Output of a DFT surrogate for materials that may not exist

monoclinic B₇Ta₈Zr₃(302̄) surface (C2/m, monoclinic)
functional: ML-r2SCAN
work function Φ: 4.21 eV